Formula, Symmetry, Functional, Intrinsic resistivity at 300 K [uOhm cm]
ErSi2B2Rh4, "P42/nmc, No. 137", ML-r2SCAN meta-GGA, 50
Sr2YPu3Mg2Cu2S7, "I4/mmm, No. 139", ML-GGA-PBEsol, 80